These calculated values have been blurred a little, so none is exact.

The entry for the F-N pair (F<sub>S</sub>–N<sub>S</sub>) in molybdenite (MoS<sub>2</sub>) (P6<sub>3</sub>/mmc) records the approximate HSE complex binding energy (neutral pair from neutral constituents, positive if bound) as about 1.31 eV.
Property: segregation energy from bulk In<sub>0.25</sub>Ga<sub>0.75</sub>As; system: Bi_As at the In<sub>0.25</sub>Ga<sub>0.75</sub>As/GaAs(001) interface (1.56×10¹⁴ atoms/cm²); approximate r²SCAN value: about -0.01 eV.
Density functional theory with approximate HSE puts the energy barrier for migration within the (0 0 1) plane for N<sub>i</sub> migration in bulk 2H-MoS<sub>2</sub> (P6<sub>3</sub>/mmc, 1- charge state) at 2.9 eV.
The approximate r²SCAN number for the donor level (0/1+) above E<sub>v</sub> of the C-Cu pair (C<sub>O</sub>–Cu<sub>i</sub>) in alpha-Al<sub>2</sub>O<sub>3</sub> (R-3c) (remark: a level of C_O–Cu_i may be missing) is about 2.81 eV.
What does approximate HSE give for the complex binding energy (neutral pair from neutral constituents, positive if bound) of P on In's site next to Zn on In's site in zinc-blende InP (F-43m)? about 0.99 eV.
